Estimates for ideal, clean interfaces

We ran surrogate r2SCAN+rVV10 on I4/mcm CuAl2(101) on Pm-3n V3Sb(100) and found that its ideal work of separation (W_sep) is 3.66 J/m².
When tetragonal Nb₅Te₄(100) on half-Heusler YNiSb(110) is calculated with surrogate r2SCAN+rVV10 (remark: this method failed a lab check: work of separation), the ideal work of separation (W_sep) is 1.03 J/m².
When cubic CsHgF₃(100) on cubic antiperovskite Ca₃PN(100) is calculated with surrogate r2SCAN+rVV10, the ideal work of separation (W_sep) is 3.38 J/m².
When FeB-type ZrGe(001) on B32 LiGa(111) is calculated with surrogate r2SCAN+rVV10, the ideal work of separation (W_sep) is 1.38 J/m².
We ran surrogate r2SCAN+rVV10 on P-3m1 SiTe2(01-11) on Fm-3m MgS(100) (remark: this method failed a lab check: work of separation) and found that its ideal work of separation (W_sep) is 0.33 J/m².
When tetragonal V₃B₂(110) on cubic Sc₃InN(100) is calculated with surrogate r2SCAN+rVV10, the ideal work of separation (W_sep) is 3.34 J/m².
We ran surrogate r2SCAN+rVV10 on VB(101) covered by W(110) (remark: this method has passed no lab check, and failed one on pairs that react) and found that its separation work is 4.97 J/m².
When TaB(111) covered by Be(0001) is calculated with surrogate r2SCAN+rVV10 (remark: this method has passed no lab check, and failed one on pairs that react), the separation work is 3.66 J/m².
When orthorhombic V₃B₄(001) on cubic BaSnO₃(100) is calculated with surrogate r2SCAN+rVV10 (remark: this method failed a lab check: work of separation), the ideal work of separation (W_sep) is 3.83 J/m².
When PbF₂(111) covered by Al₃Sc(111) is calculated with surrogate r2SCAN+rVV10 (remark: this method failed a lab check: a work of adhesion's change between two substrates), the separation work is 1 J/m².
When trigonal MgBe₂N₂(0001) on tetragonal AlGaAs₂(100) [zincblende (110)] is calculated with surrogate r2SCAN+rVV10, the ideal work of separation (W_sep) is 0.52 J/m².
We ran surrogate r2SCAN+rVV10 on orthorhombic MoO₃(100) on rhombohedral RbYS₂(0001) and found that its ideal work of separation (W_sep) is 0.52 J/m².